These calculated values have been blurred a little, so none is exact

With approximate HSE06, we obtain for a complex of fluorine replacing an oxygen atom and a hydrogen interstitial in bixbyite Sc2O3 a +2/0 thermodynamic level below the CBM of 2.57 eV. With approximate HSE06, we obtain for Be on Si's site next to S on C's site in 4H-SiC in P63mc a E_C − ε(+1/0) of 3.1 eV. Calculations on the nearest-neighbour configuration of the Cl_Se substitutional defect and Mo on the W sublattice in 2H-WSe2 with approximate HSE06 yield a +1/0 level below the conduction band minimum of 0.38 eV. With approximate HSE06, we obtain for Ca on Al's site next to a vacancy of N in wurtzite AlN a ε(+2/+1) measured down from the conduction band edge of 4.62 eV.